- In0.4375Al0.375Ga0.1875P/GaAs0.5625P0.4375 on GaAs(001): ML-HSE06 + spin-orbit coupling (remark: this method failed a lab check) Ec(GaAs₀.₅₆₂₅P₀.₄₃₇₅) - Ec(In₀.₄₃₇₅Al₀.₃₇₅Ga₀.₁₈₇₅P) 0.08 eV
- junction between AlₓGa₁₋ₓAs (x = 0.75) and AlSb, pseudomorphic on GaAs(001): ML-HSE06 + spin-orbit coupling (remark: this method failed a lab check) Ec(AlSb) - Ec(Al₀.₇₅Ga₀.₂₅As) -0.26 eV
- junction between InₓGa₁₋ₓAs (x = 0.375) and InₓAl₁₋ₓAs (x = 0.9375), pseudomorphic on In₀.₅Al₀.₅As(001): ML-HSE06 + spin-orbit coupling (remark: this method failed a lab check) Ec(In₀.₉₃₇₅Al₀.₀₆₂₅As) - Ec(In₀.₃₇₅Ga₀.₆₂₅As) -0.09 eV
- In0.6875Al0.3125As/GaAs0.375Sb0.625 on In0.4375Ga0.5625As(001): ML-HSE06 + spin-orbit coupling (remark: this method failed a lab check) Ec(GaAs₀.₃₇₅Sb₀.₆₂₅) - Ec(In₀.₆₈₇₅Al₀.₃₁₂₅As) 0.31 eV